melt-quenched amorphous Si0.56Ti0.31B0.13OxNy (N/(N+O) = 0.2) / ML-r2SCAN+rVV10 (remark: a learned potential made the glass) / material density: 2.78 g/cc
OsLuH5 [C2/m, No. 12] / ML-DFT (r2SCAN) (remark: without LO-TO splitting) / ω_max(Γ): 2176 cm-1
melt-quenched amorphous Si0.79Ca0.21OxNy (N/(N+O) = 0.31) / ML-r2SCAN with HSE06's shift (remark: a learned potential made the glass; this method failed a lab check) / estimated Tauc optical gap: 5.49 eV
Rh3In2LuO9 [P-3m1, No. 164] / ML-r2SCAN+U and HSE06 / ε(0): 17.5
CuYCaTe2S [Cmcm, No. 63] / ML-DFT (r2SCAN) / high-frequency dielectric constant: 8.5
Sc3Ge2 [Pmma, No. 51] / ML-DFT (r2SCAN) / modulus of rigidity (G): 57 GPa
CoSrSbO5 [P21/c, No. 14] / ML-DFT (r2SCAN) / effective mass (holes): 6.2 m0
MoSi2(110)/ML PdS2 junction / ML-r2SCAN+rVV10 / unrelaxed separation energy per unit area: 1.56 J/m^2
SrAs2 [Pnma, No. 62], C_As, growth conditions giving the lowest defect formation energy / ML-r2SCAN with HSE06 band edges (remark: further charges may be stable) / midgap formation energy: 2.97 eV
β-In0.5Ga1.5O3/β-Al0.25In0.25Ga1.5O3 heterojunction, pseudomorphic on β-Al1.25In0.25Ga0.5O3(−201) / an ML model of a dielectric-dependent hybrid+SOC (remark: this method failed a lab check) / CBO (second layer relative to the first layer): 0.30 eV
Ta(110) on Li3PO4(010) (lithiophosphate structure) / ML-r2SCAN+rVV10 (remark: this method failed a lab check) / work of interfacial separation per unit area: 0.80 J/m^2
SnPtSe [Pca21, No. 29], Cl_Se / ML-hybrid DFT (HSE06) (remark: further charges may be stable) / trap level E_t − E_v (0/+): 0.60 eV
GeTe(11-20) [R3m]/BaHfN2(001) [P4/nmm] heterostructure / ML-r2SCAN+rVV10 with HSE06 band edges / VBO (film relative to the substrate): -0.08 eV
Sc5GeN6 [C2/m, No. 12] / ML-DFT (r2SCAN) / ω_p: 2.66 eV
Ba0.5Sr0.5TiO3/LaScO3 on SrTiO3(001) / an ML model of a dielectric-dependent hybrid+SOC (remark: this method failed a lab check) / CBO (second layer relative to the first layer): 2.70 eV
Sb2O5(210) surface [P4mm, No. 99] / ML-DFT (r2SCAN) / surface energy γ: 1.09 J/m^2
In3AsTe2(010) surface [Immm, No. 71] / ML-RPBE / RPBE adsorption energy of OH: 0.58 eV
HfBe2Ba2O6 [C2/m, No. 12] / ML-DFT (r2SCAN) / modulus of rigidity (G): 51 GPa
Sc2Ba2Se5 [P-3m1, No. 164], at T = 300 K / ML-DFT (r2SCAN) / isotopically pure lattice thermal conductivity: 1.89 W/(m·K)
Y2RaO4 [Pnma, No. 62], Vac_O / ML-DD-RSH-CAM (remark: further charges may be stable) / trap level E_t − E_v (0/+): 5.11 eV
TaBa2LiN3F [P21/c, No. 14] / ML-DFT (r2SCAN) / m_e*: 1.13 m0
Sr4Zr3Mo7O30 [P2], (101) surface / ML-r2SCAN+rVV10 / ionisation energy: 4.91 eV
WAlScO6 [P312, No. 149] / ML-DFT (r2SCAN) / B_0: 199 GPa
LiMgHgBi [F-43m], Bi and Mg on each other's sites, charge: 0 / ML-r2SCAN+rVV10 / antisite pair formation energy (nearby sites): 1.70 eV
Sc5Pt2N4(107) surface [I4/mmm, No. 139] / ML-RPBE / adsorption energy of atomic hydrogen at the GGA-RPBE level: -0.68 eV
Rh6Zn2Mn2Ba4N3 [P-3m1, No. 164] / ML-DFT (r2SCAN) / B_0: 91 GPa
melt-quenched amorphous Te0.76Si0.22Ti0.02O2 / ML-r2SCAN with HSE06's shift (remark: a learned potential made the glass; this method failed a lab check) / estimated Tauc optical gap: 3.65 eV
InGaN2(100) [Pmc21] [wurtzite (11-20)]/SnF4(001) [I4/mmm] heterostructure / ML-r2SCAN+rVV10 with HSE06 band edges / VBO (film relative to the substrate): 4.67 eV
UAl2Br8 [C2/m, No. 12] / ML-r2SCAN+rVV10 / enthalpy of formation: -1.38 eV atom⁻¹
TaInO4 [I41/a, No. 88], Ta_i / ML-r2SCAN with HSE06 band edges (remark: further charges may be stable) / trap level E_t − E_v (−/0): 4.52 eV
Mg0.8Si0.2O1.2 on a ML MoSe2 substrate / ML-r2SCAN with hybrid band edges (remark: a learned potential made the glass; this method failed a lab check) / conduction band offset (CBO, the insulator relative to the semiconductor): 2.74 eV
Ca3Sr3Ba2Se6S3 [Pm, No. 6] / ML-r2SCAN+rVV10 / m_e*: 0.56 m0